# Values estimated by a neural network for possibly hypothetical materials

According to an ML model of a dielectric-dependent hybrid with spin–orbit coupling, a SrZrxSn1−xO3 (x = 0.75)/BaxSr1−xHfO3 (x = 0.5) heterostructure on SrHf0.5Ti0.5O3(001) (remark: this method failed a lab check) has a hole barrier from SrZr0.75Sn0.25O3 into Ba0.5Sr0.5HfO3 of -0.1 eV.
At the ML model of a dielectric-dependent hybrid with spin–orbit coupling level, SrTiO3/SrTi0.25Ge0.75O3 on SrTiO3(001) (remark: this method failed a lab check) shows a hole barrier from SrTiO3 into SrTi0.25Ge0.75O3 of 0.2 eV.
According to an ML model of a dielectric-dependent hybrid with spin–orbit coupling, a β-(AlxGa1−x)2O3 (x = 0.125)/β-Ga2O3 heterostructure on β-Al0.25In0.25Ga1.5O3(010) (remark: this method failed a lab check) has a hole barrier from β-Al0.25Ga1.75O3 into β-Ga2O3 of 0.0 eV.
At the ML model of a dielectric-dependent hybrid with spin–orbit coupling level, a KxNa1−xSbO3 (x = 0.5)/BiAlxSc1−xO3 (x = 0.25) heterostructure on NdGaO3(001) (remark: this method failed a lab check) shows a hole barrier from K0.5Na0.5SbO3 into BiAl0.25Sc0.75O3 of -1.8 eV.
According to an ML model of a dielectric-dependent hybrid with spin–orbit coupling, β-Al0.5In0.5GaO3/β-Al0.75Ga1.25O3 on β-Al0.25In0.25Ga1.5O3(−201) (remark: this method failed a lab check) has a hole barrier from β-Al0.5In0.5GaO3 into β-Al0.75Ga1.25O3 of 0.4 eV.
At the ML model of a dielectric-dependent hybrid with spin–orbit coupling level, β-Al0.75Ga1.25O3/β-Al0.25In0.25Ga1.5O3 on β-Al1.25Ga0.75O3(001) (remark: this method failed a lab check) shows a hole barrier from β-Al0.75Ga1.25O3 into β-Al0.25In0.25Ga1.5O3 of -0.1 eV.
At the ML model of a dielectric-dependent hybrid with spin–orbit coupling level, a KTaxNb1−xO3 (x = 0.5)/Ba0.5Sr0.5Zr0.25Ti0.75O3 heterostructure on KNb0.5Sb0.5O3(001) (remark: this method failed a lab check) shows a hole barrier from KTa0.5Nb0.5O3 into Ba0.5Sr0.5Zr0.25Ti0.75O3 of -0.1 eV.
According to an ML model of a dielectric-dependent hybrid with spin–orbit coupling, a PbTixGe1−xO3 (x = 0.25)/SrHfxSn1−xO3 (x = 0.5) heterostructure on Ba0.5Sr0.5TiO3(001) (remark: this method failed a lab check) has a hole barrier from PbTi0.25Ge0.75O3 into SrHf0.5Sn0.5O3 of 1.5 eV.
At the ML model of a dielectric-dependent hybrid with spin–orbit coupling level, a K0.5Na0.5Nb0.5Sb0.5O3/KTaO3 heterostructure on KTaO3(001) (remark: this method failed a lab check) shows a hole barrier from K0.5Na0.5Nb0.5Sb0.5O3 into KTaO3 of -0.2 eV.
At the ML model of a dielectric-dependent hybrid with spin–orbit coupling level, a CaHfO3/LaGaxSc1−xO3 (x = 0.25) heterostructure on NdGaO3(001) (remark: this method failed a lab check) shows a hole barrier from CaHfO3 into LaGa0.25Sc0.75O3 of -0.5 eV.
According to an ML model of a dielectric-dependent hybrid with spin–orbit coupling, a PbSnO3/KTaO3 heterostructure on PbSnO3(001) (remark: this method failed a lab check) has a hole barrier from PbSnO3 into KTaO3 of 0.5 eV.
According to an ML model of a dielectric-dependent hybrid with spin–orbit coupling, a β-AlxIn1−xGaO3 (x = 0.75)/β-(AlxGa1−x)2O3 (x = 0.375) heterostructure on β-Al1.5Ga0.5O3(010) (remark: this method failed a lab check) has a hole barrier from β-Al0.75In0.25GaO3 into β-Al0.75Ga1.25O3 of 0.1 eV.
At the ML model of a dielectric-dependent hybrid with spin–orbit coupling level, BaZr0.75Ti0.25O3/KTaO3 on K0.5Ag0.5Ta0.25Sb0.75O3(001) (remark: this method failed a lab check) shows a hole barrier from BaZr0.75Ti0.25O3 into KTaO3 of 0.1 eV.
According to an ML model of a dielectric-dependent hybrid with spin–orbit coupling, a NaSbO3/SrGeO3 heterostructure on GdScO3(001) (remark: this method failed a lab check) has a hole barrier from NaSbO3 into SrGeO3 of -0.8 eV.
At the ML model of a dielectric-dependent hybrid with spin–orbit coupling level, a Ba0.5Sr0.5Zr0.25Sn0.75O3/K0.5Ag0.5Ta0.75Sb0.25O3 heterostructure on YGaTe3(001) (remark: this method failed a lab check) shows a hole barrier from Ba0.5Sr0.5Zr0.25Sn0.75O3 into K0.5Ag0.5Ta0.75Sb0.25O3 of -0.5 eV.
At the ML model of a dielectric-dependent hybrid with spin–orbit coupling level, a BaSnO3/PbHfO3 heterostructure on KTaO3(001) (remark: this method failed a lab check) shows a hole barrier from BaSnO3 into PbHfO3 of -1.3 eV.
At the ML model of a dielectric-dependent hybrid with spin–orbit coupling level, a β-Al0.25In0.25Ga1.5O3/β-(AlxGa1−x)2O3 (x = 0.375) heterostructure on β-Al1.5Ga0.5O3(−201) (remark: this method failed a lab check) shows a hole barrier from β-Al0.25In0.25Ga1.5O3 into β-Al0.75Ga1.25O3 of 0.3 eV.
According to an ML model of a dielectric-dependent hybrid with spin–orbit coupling, a β-AlGaO3/β-AlxIn1−xGaO3 (x = 0.5) heterostructure on β-Al0.5Ga1.5O3(001) (remark: this method failed a lab check) has a hole barrier from β-AlGaO3 into β-Al0.5In0.5GaO3 of -0.4 eV.
At the ML model of a dielectric-dependent hybrid with spin–orbit coupling level, BaTiO3/K0.5Na0.5Nb0.5Sb0.5O3 on NaNbO3(001) (remark: this method failed a lab check) shows a hole barrier from BaTiO3 into K0.5Na0.5Nb0.5Sb0.5O3 of 0.9 eV.
According to an ML model of a dielectric-dependent hybrid with spin–orbit coupling, KTaO3/La0.5Y0.5ScO3 on AgNbO3(001) (remark: this method failed a lab check) has a hole barrier from KTaO3 into La0.5Y0.5ScO3 of -0.2 eV.
At the ML model of a dielectric-dependent hybrid with spin–orbit coupling level, a BaxPb1−xHfO3 (x = 0.5)/CaxPb1−xHfO3 (x = 0.5) heterostructure on PbSnO3(001) (remark: this method failed a lab check) shows a hole barrier from Ba0.5Pb0.5HfO3 into Ca0.5Pb0.5HfO3 of -0.5 eV.
At the ML model of a dielectric-dependent hybrid with spin–orbit coupling level, a KxAg1−xNbO3 (x = 0.5)/AgNbxTa1−xO3 (x = 0.75) heterostructure on La0.5Bi0.5ScO3(001) (remark: this method failed a lab check) shows a hole barrier from K0.5Ag0.5NbO3 into AgNb0.75Ta0.25O3 of -0.3 eV.
According to an ML model of a dielectric-dependent hybrid with spin–orbit coupling, a SrHfO3/BiScO3 heterostructure on SrZr0.5Hf0.5O3(001) (remark: this method failed a lab check) has a hole barrier from SrHfO3 into BiScO3 of -1.2 eV.
At the ML model of a dielectric-dependent hybrid with spin–orbit coupling level, β-Al1.25Ga0.75O3/β-Al1.5Ga0.5O3 on β-Al1.5Ga0.5O3(−201) (remark: this method failed a lab check) shows a hole barrier from β-Al1.25Ga0.75O3 into β-Al1.5Ga0.5O3 of 0.1 eV.